Surrogate-model predictions for known or invented materials.

- tetragonal Zr₅Te₄ (110)/trigonal La₂O₃ (0001) contact: ML-r²SCAN+rVV10 with HSE06 band edges (remark: this method failed a lab check) Φ_Bn 1.31 eV
- cubic Ir (100)/cubic PbS (111) contact: ML-r²SCAN+rVV10 with HSE06 band edges (remark: this method failed a lab check) Φ_Bn 0.05 eV
- fluorite-type NiSi₂ (111)/trirutile ZnSb₂O₆ (100) contact, lattice match 3: ML-r²SCAN+rVV10 with HSE06 band edges (remark: this method failed a lab check) Φ_Bn -0.43 eV
- C40 NbGe₂ (0001)/orthorhombic BaTiO₃ (100) contact: ML-r²SCAN+rVV10 with HSE06 band edges (remark: this method failed a lab check) Φ_Bn 0.40 eV
- fcc Pt (100)/rhombohedral RbDyO₂ (10-11) contact: ML-r²SCAN+rVV10 with HSE06 band edges (remark: this method failed a lab check; 4f levels left out) Φ_Bn 2.54 eV
- hexagonal Ti₂AlC (0001)/tetragonal InGaAs₂ (100) [zincblende (110)] contact, lattice match 4: ML-r²SCAN+rVV10 with HSE06 band edges (remark: this method failed a lab check) Φ_Bn -0.14 eV
- tetragonal TaO₂ (100)/monoclinic SrAl₄O₇ (100) contact: ML-r²SCAN+rVV10 with HSE06 band edges (remark: this method failed a lab check) Φ_Bn 1.51 eV
- Im-3m Nb(100) on C2/c MgGeO3(110), fit 2: ML-r²SCAN+rVV10 with HSE06 band edges (remark: this method failed a lab check) Φ_Bn 0.39 eV
- bcc Ra (100)/hexagonal AlN (11-20) contact: ML-r²SCAN+rVV10 with HSE06 band edges (remark: this method failed a lab check) Φ_Bn 2.23 eV
- MAX-phase Zr₂InN (0001)/cubic KZnF₃ (100) contact: ML-r²SCAN+rVV10 with HSE06 band edges (remark: this method failed a lab check) Φ_Bn 1.37 eV
- hexagonal Ti₅Si₃ (10-10)/cubic Na₂Se (111) contact: ML-r²SCAN+rVV10 with HSE06 band edges (remark: this method failed a lab check) Φ_Bn -0.19 eV
- P63/mmc Zr(0001) on P21/c LaVO4(001), fit 3: ML-r²SCAN+rVV10 with HSE06 band edges (remark: this method failed a lab check) Φ_Bn 0.64 eV